Output of a DFT surrogate (not calculations)

compound  symmetry  theory  result
BaAlH5  Pna21  ML-DFT-r2SCAN  high-frequency dielectric constant 4.27
La4Ga6O15  Ima2  ML-r2SCANh  high-frequency dielectric constant 3.68
CaGa3Se4  I222  ML-DFT-r2SCAN  clamped-ion permittivity ε∞ computed with the r2SCAN functional 7.42
Pa9PO25  P1  ML-r2SCAN+U  high-frequency dielectric constant 4.63
KBa7Bi3Se3  Cc  ML-DFT-r2SCAN  high-frequency dielectric constant 7.37
CsNaHfO3  I-4m2  ML-DFT-r2SCAN  high-frequency dielectric constant 3.10
LiYMo2O8  P-1  ML-DFT-r2SCAN  high-frequency dielectric constant 3.81
Sc2PoBi6Te4Se7  P21/c  ML-DFT-HSE06  high-frequency dielectric constant 16.0
Nd2SiO4S  Pbcm  ML-DFT-r2SCAN  high-frequency dielectric constant 4.58
NaAlP2O7  P21/c  ML-DFT-r2SCAN  clamped-ion permittivity ε∞ computed with the r2SCAN functional 2.51
radium carbonate  Pm-3m  ML-r2SCANh  high-frequency dielectric constant 2.72
SrMoN3  P2_1/c  ML-DFT-r2SCAN  clamped-ion permittivity ε∞ computed with the r2SCAN functional 7.98
MgP2  C2/c  ML-DFT-r2SCAN  high-frequency dielectric constant 7.78
CuC6N2H4SeCl  Ima2  ML-DFT-HSE06  high-frequency dielectric constant 3.99
Ba2Ca4Si2SO  P1  ML-DFT-HSE06  high-frequency dielectric constant 10.1
Sr4S2O9  P321  ML-DFT-HSE06  high-frequency dielectric constant 2.70
Ca2Sn3O8  P3  ML-DFT-r2SCAN  high-frequency dielectric constant 3.49
KGaSiS4  I-4  ML-DFT-r2SCAN  high-frequency dielectric constant 4.04
ordered Sn0.5Ge0.5Te  Pmn2_1  ML-DFT-HSE06  high-frequency dielectric constant 20.7
MgTe3O8  C2/c  ML-DFT-r2SCAN  clamped-ion permittivity ε∞ computed with the r2SCAN functional 4.45
Mg2InMoO6  R-3  ML-DFT-HSE06  high-frequency dielectric constant 4.42
Li2Ni(CO3)2  P1  ML-DFT-r2SCAN  high-frequency dielectric constant 2.87
Zn2NiSe3  Pmmn  ML-r2SCAN+U and HSE06  high-frequency dielectric constant 6.94
palladium(II) sulfite  C2/m  ML-DFT-r2SCAN  high-frequency dielectric constant 4.63
CsMn2Hg2Cl9  P1  ML-r2SCAN and r2SCAN+rVV10  high-frequency dielectric constant 3.40
SrAg3GaSe4  Pnma  ML-DFT-r2SCAN  high-frequency dielectric constant 7.49
Ba3Fe2SO9  P6_3mc  ML-DFT-HSE06  high-frequency dielectric constant 4.10
Na2NiRh2S6  C2/m  ML-r2SCANh  high-frequency dielectric constant 10.0
Rb2Gd4O10(SiO3)  P1  ML-HSE06, on the structure from HSEsol  HSE06 electronic dielectric constant 2.94
Na8MgCd3Ge4O16  P42/m  ML-DFT-r2SCAN  high-frequency dielectric constant 2.93
Pb3Zn3(TeO6)(PO4)2  P321  ML-DFT-HSE06  high-frequency dielectric constant 3.53
Cs2Li2TiS4  P-1  ML-DFT-HSE06  high-frequency dielectric constant 3.67